Predictions of a model fitted to DFT for possibly hypothetical materials (not simulated directly):

crystal; symmetry; case; method; remark; result
MgNi4Zn8; I4/mmm; -; ML-DFT (r2SCAN); -; ωp 5.59 eV
Ba2YSbO6; C2/m, no. 12; F_O, at the defect's most favorable μ limit; ML-r2SCAN with HSE06 band edges; further charges may be stable; ΔHf (EF = E_VBM + Eg/2) 0.74 eV
BeSi5Ge; C2/m, no. 12; -; ML-r2SCAN+rVV10; -; heat of formation 0.01 eV atom⁻¹
Fm-3m CdO(100) on Pnna GeAsSe(001), fit 2; -; -; ML-r2SCAN+rVV10 with HSE06 band edges; -; ΔEv (CdO relative to GeAsSe) 0.54 eV
Lu2Si2O7(110) [C2/m] covered by Ni3S2(01-12) [R32]; -; -; ML-r2SCAN+rVV10 with HSE06 band edges; this method failed a lab check; electron Schottky barrier 2.77 eV
SrAl2ThO6; Pmc2_1, no. 26; (120) surface plane; ML-DFT (r2SCAN); -; E_surf 1.52 J m⁻²
Pd3PtAg4; Immm, no. 71; (121) surface plane; ML-DFT (r2SCAN); -; work function 4.85 eV
CoAl7Nb8O31F; P1; -; ML-DFT (r2SCAN); -; modulus of rigidity 85 GPa
SrHCl(001) [P4/nmm] with a Ta2N(10-10) [P-31m] overlayer; -; -; ML-r2SCAN+rVV10; this method failed a lab check; work of separation 0.81 J m⁻²
Os(0001) on Ga2O3(100) (β-gallia structure); -; -; ML-r2SCAN+rVV10 with HSE06 band edges; -; electron Schottky barrier 0.62 eV
Ir7ZnSn2; I4/mmm, no. 139; -; ML-DFT-PBEsol; -; ρ(300 K) 47 μΩ·cm
RbErS2(0001) [R-3m] grown on HfO2(111) [Fm-3m]; -; -; ML-r2SCAN+rVV10 with HSE06 band edges; 4f levels left out; ΔEv (RbErS2 relative to HfO2) 4.87 eV